The following values are all machine-learning estimates of the named functional's results, rather than calculations or measurements. Some random noise has been added.

Within the ML-r²SCAN approximation, the interfacial segregation energy (energy at the preferred interface site, taking the semiconductor interior as zero) for one Ti atom in an interstitial position located at the Si(100)/a-Al0.6Ti0.4O1.7 boundary (remark: an idealized interface; a learned potential made the glass) takes the value -0.85 eV.
The binding energy Eb for neutral defects (isolated defects minus complex) for a complex of Sc on the Si site and Br on the Si site in zinc-blende SiGe (an ordered alloy), according to ML-HSE, is 1.2 eV.
For a pair made of nitrogen incorporated on the selenium sublattice and a titanium interstitial defect in cubic SeZn, ML-HSE gives the association energy for neutral pair from neutral constituents (positive if bound) as 3.6 eV.
This section concerns tungsten carbide-structured TaN(10-10) coated with Cr(110), with 1.4e15 B atoms per square centimetre at the boundary (remark: this method has passed no lab check, and failed one on pairs that react), whose impurity-modified work of separation in ML-r2SCAN+rVV10 is 2.08 J m⁻².
The value we adopt for the ML-r2SCAN+rVV10 work of separation of Sb(0001) deposited over a sheet density of 8.2e14 Mn atoms per cm² on Si-terminated W5Si3(110) (remark: this method has passed no lab check, and failed one on pairs that react) is 2.5 J m⁻².
Evaluating the binding energy (positive if they attract) (between neutral defects) for P_O-Se_O in bromellite (beryllia) with ML-HSE gives about 1.9 eV.
For Ag(111) bonded to OsO2(101) with Al at 5.1 atoms per nm² in between (remark: not checked against measurements), the film-substrate work of separation (including relaxation, with the impurity remaining on the surface where it is more stable) at the ML-r²SCAN level of theory is about 1.1 J m⁻².
Checked the ML-r2SCAN+rVV10 relaxed interfacial work of separation for Au(001)/ScB2(10-11) with 4.3e14 O atoms per square centimetre between film and substrate (remark: this method has passed no lab check, and failed one on pairs that react) and got 1.5 J m⁻².
The entry for an interface between Y5Ge3 and Si(111) containing interstitial Al (remark: an idealized interface) records the ML-r²SCAN interface segregation energy (referenced to the dopant inside the semiconductor, negative if the best interface site attracts it) as -2.10 eV.
In this work, the interface segregation energy for substitutional Al at the interface that Si(110) forms with NbPt2 (remark: an idealized interface) at the ML-r²SCAN level is -1.90 eV.
Evaluating the binding energy Eb (neutral defects, isolated defects minus complex) for Zr on Zn's site next to interstitial Hf in zinc-blende ZnS (F-43m) with ML-HSE gives 0.7 eV.
This section concerns Pd at an interstitial site placed at the Hf5Si3-on-Si(111) interface (remark: an idealized interface), whose segregation energy (minimum dopant energy over interface sites minus its energy within the semiconductor) in ML-r²SCAN is -1.6 eV.
For Al replacing Si complexed with Be replacing Ge in zincblende Si0.5Ge0.5 (an ordered alloy), the E_b (neutral pair from neutral constituents, positive if bound) at the ML-HSE level of theory is 0.3 eV.
Entry for La on Ti's site next to interstitial Li in anatase TiO2 (I41/amd): ML-HSE E_bind (isolated defects minus complex) for neutral pair from neutral constituents = 3.6 eV.
Entry for the Sn(100)/VC(001) boundary decorated with 7.8e14 P atoms per square centimetre (remark: not checked against measurements): ML-r²SCAN film-substrate work of separation (including relaxation, with the impurity remaining on the surface where it is more stable) = 0.11 J m⁻².
The segregation energy (dopant energy at the best interface site minus that inside the semiconductor) that ML-r²SCAN assigns to the LaCu2/Ge(110) heterointerface hosting a single C atom replacing Ge (remark: an idealized interface) is -1.7 eV.
ML-r²SCAN segregation energy per dopant atom for C at an interstitial site at the Rh/Ge(110) interface (remark: an idealized interface): -2.1 eV.
